Surrogate-model predictions

P63/mmc Ru(10-10) on Pm-3m CuAu3(100)
functional: surrogate r2SCAN+rVV10
interfacial work of separation: 3.9 J m-2

Re(0001) bonded to OsO2(101)
functional: surrogate r2SCAN+rVV10
remark: this method has passed no lab check, and failed one on pairs that react
interfacial work of separation: 3.6 J m-2

Pnnm PtGe2(110) on Fm-3m Pt(100)
functional: surrogate r2SCAN+rVV10
interfacial work of separation: 3.8 J m-2

film of orthorhombic SrHfO3(001) on orthorhombic BaZnF4(010)
functional: surrogate r2SCAN+rVV10
interfacial work of separation: 1.1 J m-2

film of hexagonal MoTe2(0001) on TiO2(110) [P42/mnm]
functional: surrogate r2SCAN+rVV10
interfacial work of separation: 0.3 J m-2

Cu3Au(111) bonded to C49-type TiSi2(001)
functional: surrogate r2SCAN+rVV10
remark: this method has passed no lab check, and failed one on pairs that react
interfacial work of separation: 2.8 J m-2

film of L21 Co2FeAl(100) on fluorite-type HgF2(110)
functional: surrogate r2SCAN+rVV10
remark: this method failed a lab check: work of separation
interfacial work of separation: 3.7 J m-2

film of orthorhombic IrGe(001) on orthorhombic Pd3Te2(010)
functional: surrogate r2SCAN+rVV10
interfacial work of separation: 2.1 J m-2

Ca(001) on LaPO4(001) (monazite structure)
functional: surrogate r2SCAN+rVV10
remark: this method failed a lab check: a work of adhesion's change between two substrates
interfacial work of separation: 1 J m-2

Pnma PtGe(001) on Pnma ZrGe(001)
functional: surrogate r2SCAN+rVV10
interfacial work of separation: 2.1 J m-2

film of hexagonal Be(10-11) on tetragonal K2PtCl4(100)
functional: surrogate r2SCAN+rVV10
remark: this method failed a lab check: work of separation
interfacial work of separation: 0.2 J m-2

Al(111) bonded to baddeleyite-type HfO2(−111)
functional: surrogate r2SCAN+rVV10
remark: this method failed a lab check: a work of adhesion's change between two substrates
interfacial work of separation: 1 J m-2

film of rhombohedral KErS2(0001) on rhombohedral Bi2Te3(0001)
functional: surrogate r2SCAN+rVV10
interfacial work of separation: 0.3 J m-2

I-42m Cu2HgGeS4(110) on P21/m ZrSe3(001)
functional: surrogate r2SCAN+rVV10
interfacial work of separation: 0.3 J m-2

film of hexagonal Zr5Ge3(0001) on orthorhombic Ag2BaSnSe4(010)
functional: surrogate r2SCAN+rVV10
remark: this method failed a lab check: work of separation
interfacial work of separation: 2.2 J m-2

film of cubic MgPd(100) on chalcopyrite CuAlTe2(001)
functional: surrogate r2SCAN+rVV10
remark: this method failed a lab check: work of separation
interfacial work of separation: 1.9 J m-2

film of tetragonal NbAs(001) on face-centered cubic Ag(110)
functional: surrogate r2SCAN+rVV10
interfacial work of separation: 2.8 J m-2

In(101) bonded to polar orthorhombic hafnia-type ZrO2(110)
functional: surrogate r2SCAN+rVV10
remark: this method failed a lab check: a work of adhesion's change between two substrates
interfacial work of separation: 0.8 J m-2

film of fluorite-type PtIn2(110) on orthorhombic CaBr2(010)
functional: surrogate r2SCAN+rVV10
remark: this method failed a lab check: work of separation
interfacial work of separation: 0.5 J m-2

film of cubic NiAl(110) on cubic CdS(100)
functional: surrogate r2SCAN+rVV10
remark: this method failed a lab check: work of separation
interfacial work of separation: 1.6 J m-2

film of cubic Cu3Au(100) on cubic YIr2(100)
functional: surrogate r2SCAN+rVV10
interfacial work of separation: 3.9 J m-2

RuAl(110) bonded to tungsten carbide-type TaN(10−10)
functional: surrogate r2SCAN+rVV10
remark: this method has passed no lab check, and failed one on pairs that react
interfacial work of separation: 2.9 J m-2

P63/mmc Ti3SiC2(0001) on Fd-3m LuRh2(110)
functional: surrogate r2SCAN+rVV10
interfacial work of separation: 5.2 J m-2

film of L12 CuAu3(100) on tetragonal Hf3Ge2(100)
functional: surrogate r2SCAN+rVV10
interfacial work of separation: 3.6 J m-2

film of orthorhombic Ni2Ge(001) on monoclinic HfSe3(10-1)
functional: surrogate r2SCAN+rVV10
remark: this method failed a lab check: work of separation
interfacial work of separation: 2 J m-2

Ce(001) bonded to TaC(110)
functional: surrogate r2SCAN+rVV10
remark: this method has passed no lab check, and failed one on pairs that react
interfacial work of separation: 4.5 J m-2

film of tetragonal Hf2Si(211) on trirutile MgTa2O6(100)
functional: surrogate r2SCAN+rVV10
remark: this method failed a lab check: work of separation
interfacial work of separation: 1.9 J m-2

film of tetragonal NbP(001) on NaCl-type ThGe(100)
functional: surrogate r2SCAN+rVV10
interfacial work of separation: 2.9 J m-2

R-3c Ni3C(01-12) on P-3m1 Ag2BaS2(0001)
functional: surrogate r2SCAN+rVV10
remark: this method failed a lab check: work of separation
interfacial work of separation: 2.1 J m-2

film of NaCl-type HoS(100) on α-Al(111)
functional: surrogate r2SCAN+rVV10
interfacial work of separation: 1.2 J m-2

Ca(001) bonded to LaB6(111)
functional: surrogate r2SCAN+rVV10
remark: this method has passed no lab check, and failed one on pairs that react
interfacial work of separation: 1.4 J m-2

Fd-3m TiW(111) [bcc (111)] on Fm-3m NdSb(100)
functional: surrogate r2SCAN+rVV10
interfacial work of separation: 2.4 J m-2